Estimates, from a fitted model

Columns: ML-estimated elastic constant C44 [GPa]; ML-estimated hardness [gigapascals]
S3Se4SrZn6: 24, 2.16
Ca3F15LiZr2: 29, 3.03
H2NaO4V: 19, 2.36
Br10CsRu3: 7.5, 1.29
Cu0.7Fe0.3O: 26, 4.86
LaCo0.1Fe0.9AsO0.85: 47, 4.79
HNb3: 51, 5.2
Cu4Ge12Ho7In (P4/m, #83): 53, 4.45
AsCo4O22Sb6: 90, 8.6
I3Sc: 7.1, 1.03
TiSiS4: 17, 2.80
BiNbS: 26, 3.18
LaAu0.5682Ag0.3788Sb2 (P4/nmm, #129): 29, 2.14
Pd54Mn23C23: 60, 3.95
Co0.9Au0.1Si2: 90, 11.1
Ge2Ni2Y: 56, 4.33
Sc0.03Zr0.97C0.94: 160, 25.7
Mg0.15Nb0.85PbO3: 53, 4.82
Al0.8Ni0.15Co6.17W0.88: 160, 5.1
Si0.92P0.08: 64, 9.8
Fe0.47Ni0.53: 120, 1.57
Si31V17: 140, 12.1
Br2GeI4Na2: 6.4, 0.74
LiBr0.9Cl0.1: 19, 0.272